{"formula": "monoclinic IrPt2RbSe6", "sg": "C2/m, no. 12", "xc": "ML-r²SCAN", "electronic permittivity": 10.2}